Task: estimate the ML-r2SCAN result for BaSiH₄ (space group #62).
Answer: mean electron mass 0.66 electron masses

Q: What does ML-HSE06 with spin-orbit coupling where it matters, over all directions give for MnBe2Te3 (space group Cc)?
A: The mean electron mass is 0.88 electron masses.

Task: estimate the ML-r2SCAN result for CsAg(PO₄)₂ (space group #2).
Answer: mean electron mass 7.8 electron masses

Task: estimate the ML-r2SCAN result for C₁₁H₁₇N₅S₂ (space group #2).
Answer: mean electron mass 5.5 electron masses

Q: What does ML-r2SCAN give for K₃P (space group #194)?
A: The mean electron mass is 0.194 electron masses.

Q: What does ML-r2SCAN+rVV10 give for KGdAuCl₆ (space group #12)?
A: The mean electron mass is 7.7 electron masses.

Task: estimate the ML-r2SCAN+rVV10 result for C₁₈H₁₂Ge₂O₄Cd (space group #2).
Answer: mean electron mass 5.5 electron masses

Q: What does ML-r2SCAN+U give for Sr2AgWO6 (space group C2/m)?
A: The mean electron mass is 1.92 electron masses.

Task: estimate the ML-r2SCAN+U result for Pb₃Cr₂O₆ (space group #167).
Answer: mean electron mass 0.96 electron masses

Q: What does ML-r2SCAN give for PbCH₅SeBr₃ (space group #1)?
A: The mean electron mass is 0.38 electron masses.

Q: What does ML-r2SCAN give for Ba₇Zn₇Fe₇Se₂₂ (space group #63)?
A: The mean electron mass is 11.8 electron masses.

Task: estimate the ML-r2SCAN result for CuScO(VO₄) (space group #62).
Answer: mean electron mass 9.2 electron masses

Q: What does ML-r2SCAN+rVV10 give for KScP₂Se₇ (space group #5)?
A: The mean electron mass is 0.65 electron masses.

Task: estimate the ML-r2SCAN+rVV10 result for YPSe4 (space group I-4).
Answer: mean electron mass 0.88 electron masses

Task: estimate the ML-r2SCAN result for Na8Hf3U4TiN16 (space group P-1).
Answer: mean electron mass 8.3 electron masses

Task: estimate the ML-r2SCAN result for Zr(HAsO₄)₂ (space group #110).
Answer: mean electron mass 0.64 electron masses

Task: estimate the ML-r2SCAN result for BaSrLi2Pa2IrO11 (space group I4/mmm).
Answer: mean electron mass 4.7 electron masses

Q: What does ML-r2SCAN+rVV10 give for Ba2CaBi2 (space group Ibam)?
A: The mean electron mass is 0.36 electron masses.

Q: What does ML-r2SCAN+U+rVV10 give for GdIrCl6 (space group P3m1)?
A: The mean electron mass is 4.1 electron masses.

Task: estimate the ML-r2SCAN+rVV10 result for Ag₂BeSnTe₄ (space group #82).
Answer: mean electron mass 0.211 electron masses

Task: estimate the ML-r2SCAN+rVV10 result for C₆H₂N₁₀O₁₀ (space group #121).
Answer: mean electron mass 11.0 electron masses

Task: estimate the ML-r2SCAN+rVV10 result for AgH₄C₇N₄ (space group #10).
Answer: mean electron mass 2.70 electron masses

Q: What does ML-r2SCAN give for Ba₂ScHO₃ (space group #107)?
A: The mean electron mass is 1.06 electron masses.

Task: estimate the ML-r2SCAN result for Li₅GaF₈ (space group #55).
Answer: mean electron mass 0.78 electron masses

Q: What does ML-r2SCAN give for ordered K₂.₂₅Na₀.₇₅TaTe₃S (space group #2)?
A: The mean electron mass is 2.62 electron masses.

Q: What does ML-r2SCAN give for SiAs₄O₁₂ (space group #14)?
A: The mean electron mass is 0.47 electron masses.

Q: What does ML-r2SCAN give for Ag₃SP₇ (space group #11)?
A: The mean electron mass is 0.53 electron masses.

Q: What does ML-r2SCAN+rVV10 give for Sc₃RhS₆ (space group #22)?
A: The mean electron mass is 0.71 electron masses.

Q: What does ML-r2SCAN+rVV10 give for Ca₃PI₃ (space group #214)?
A: The mean electron mass is 0.61 electron masses.

Q: What does ML-r2SCAN+U give for AlMoO₃ (space group #15)?
A: The mean electron mass is 0.95 electron masses.

Q: What does ML-HSE06 with spin-orbit coupling where it matters give for HgZn2Te2Br2 (space group P-4m2) (carriers: both)?
A: The mean electron mass is 0.199 electron masses.

Q: What does ML-HSE06 with spin-orbit coupling where it matters, over all directions give for Al₇Ag₃Sn₂Te₈ (space group #122) (carriers: electrons)?
A: The mean electron mass is 0.34 electron masses.